Neither calculated nor measured, every value below is a machine-learned model's estimate of what the named method would find. Some random noise has been added.

With ML-predicted r²SCAN, the segregation energy (final minus initial energy as the dopant leaves the semiconductor interior for the best interface site) for interstitial vanadium at the buried interface of CuAl-covered Si(100) (remark: an idealized interface) is about -1.80 eV.
What does ML-predicted r²SCAN give for the interfacial segregation energy (energy at the preferred interface site, taking the semiconductor interior as zero) of substitutional C on the Si site at the interface between Pt$_2$Si (ThH2 type) and SiGe(100) (remark: an idealized interface)? about 1.0 eV.
The predicted interface segregation energy (referenced to the dopant inside the semiconductor, negative if the best interface site attracts it) for one Ta atom in an interstitial position at the interface between Cd and Si(111) (remark: an idealized interface), using ML-predicted r²SCAN, is -1.41 eV.
ML-predicted r²SCAN | interstitial Co sitting between the amorphous Al$_{0.6}$Si$_{0.4}$O$_{1.7}$ film and the Si(100) surface (remark: an idealized interface; a learned potential made the glass) | minimum segregation energy (interface minus semiconductor interior, at the most favourable site) | 0.09 eV
Result for the EuSi$_2$/SiGe(100) heterointerface hosting the As-on-Si substitution (remark: an idealized interface), ML-predicted r²SCAN level, energy of segregation (dopant at the optimal interface site minus dopant in the semiconductor): about -1.0 eV.
Within the ML-predicted r²SCAN approximation, the best-site segregation energy for S at a site normally held by Si at the interface between YSb and Si(100) (remark: an idealized interface) takes the value -3.3 eV.
In ML-predicted r²SCAN, the best-site segregation energy associated with interstitial Fe sitting between the amorphous HfO$_2$ film and the Si$_3$Ge(001) surface (remark: an idealized interface; a learned potential made the glass) is 0.1 eV.
We report the ML-predicted r²SCAN segregation energy (minimum dopant energy over interface sites minus its energy within the semiconductor) for Be occupying one Si site where Ga meets SiGe(100) (remark: an idealized interface) as -0.4 eV.
If you need the bulk-to-interface segregation energy for an interface between W and Si(100) containing Bi on the Si sublattice (remark: an idealized interface), ML-predicted r²SCAN gives about -1.55 eV.
We consider BaGe$_6$ (relaxed from COD 4341768) on Si(100) with one S atom in place of a host Si atom at the interface (remark: an idealized interface), for which the ML-predicted r²SCAN interface segregation energy (lowest-energy interface site minus semiconductor bulk site) is about -3.9 eV.
For the segregation energy for an extra Ti atom between lattice sites at the buried interface of Pt$_2$Ga$_3$-covered Si(111) (remark: an idealized interface), the ML-predicted r²SCAN value is -1.6 eV.
For substitutional Sb where Pt$_3$Si meets SiGe(110) (remark: an idealized interface), we find the ML-predicted r²SCAN dopant segregation energy (best interface site relative to the semiconductor interior, negative if the interface is preferred) to be about -0.9 eV.
Based on ML-predicted r²SCAN, the interface segregation energy (referenced to the dopant inside the semiconductor, negative if the best interface site attracts it) for the C interstitial at the boundary between Si(100) and a film of NbS (remark: an idealized interface) is estimated at -1.99 eV.
In this work, the segregation energy (energy change on moving the dopant from inside the semiconductor to its most stable interface site) for an interface between PtGe and Si(111) containing a single Sb atom replacing Si (remark: an idealized interface) at the ML-predicted r²SCAN level is -0.75 eV.
ML-predicted r²SCAN solute segregation energy (energy with the dopant at its preferred interface site less that with it in the semiconductor) for an interface between Be and SiGe(100) containing an interstitial Fe atom (remark: an idealized interface): -3.0 eV.
When one Co atom in an interstitial position sitting between the Zr$_2$Ag film and the Si(100) surface (remark: an idealized interface) is treated with ML-predicted r²SCAN, the interface segregation energy is -2.7 eV.
Next is the P-on-Si substitution at the boundary between Si(100) and a film of WB (relaxed from COD 9008954) (remark: an idealized interface), where ML-predicted r²SCAN puts the dopant segregation energy (positive if the dopant prefers the semiconductor interior to every interface site) at about -1.1 eV.
